Estimates for ideal, clean interfaces

AgCd2GaS4(100)/Ag2GeS3(100) junction | ML-r2SCAN+rVV10 | interface separation energy 0.81 J/m^2
V(110) deposited on TiAl-ended antiperovskite-type Ti3AlN(001) | ML-r2SCAN+rVV10 (remark: this method has passed no lab check, and failed one on pairs that react) | work of interfacial separation per unit area 3.72 J/m^2
RuAl(110) deposited on B-type pentoxide-type Nb2O5(100) | ML-r2SCAN+rVV10 (remark: this method failed a lab check: a work of adhesion's change between two substrates) | work of interfacial separation per unit area 1.49 J/m^2
P63/mmc Ru(0001) on P63/mmc Lu(0001) | ML-r2SCAN+rVV10 | interface separation energy 4.31 J/m^2